ML estimates for materials that may not exist (not first-principles results).

We ran ML-r²SCAN and r²SCAN+rVV10 on Ca2ZnSbAs (P21/m) and found that its normal-incidence reflectance below the band gap is 0.263.

We ran ML-r²SCAN on cubic rubidium cadmium fluoride (Pm-3m) and found that its Δn is 0.002.